crystal, symmetry, method, incompressibility [GPa]
Mg₅In₂Ga₅, No. 12, ML-DFT-r2SCAN, 51.5
Al3RhS6, Cc, ML-r²SCAN+rVV10, 71
ScInN, P3m1, ML-DFT-PBEsol, 97
Lu₃VO₇, No. 176, ML-DFT-r2SCAN, 128
LaYNi₄Ga₂, No. 187, ML-DFT-r2SCAN, 98
Cu₆Zn₃Si, No. 11, ML-DFT-r2SCAN, 142
SmFeAl₄, No. 11, ML-DFT-r2SCAN, 86
La8BiSb5, I-4, ML-r²SCAN+rVV10, 57